formula	symmetry	functional	remark	result
amorphous Fe38Co23Al26Zr13	-	ML-DFT (r2SCAN)	a learned potential made the glass	density ρ 6.49 g/cm3
Ba₂ErGe₁₂Sb₆	P-4m2, tetragonal	ML-DFT (r2SCAN)	without LO-TO splitting	highest phonon wavenumber at q = 0 (without LO–TO splitting) 239 1/cm
a-Ge₂₅Sb₃₆Se₃₉	-	ML-r2SCAN+rVV10	a learned potential made the glass	density ρ 5.29 g/cm3
a-As₃₃Ge₁₀S₁₃Se₄₄	-	ML-hybrid DFT (HSE06)	a learned potential made the glass	predicted Eg excluding tail states 2.31 eV